Machine-learning estimates, not calculations

Crystal; Theory; Remark; Work of separation [J/m²]
Tl (0001) deposited on rock salt-type TaN (001); ML-predicted r²SCAN+rVV10; this method has passed no lab check, and failed one on pairs that react; 1.15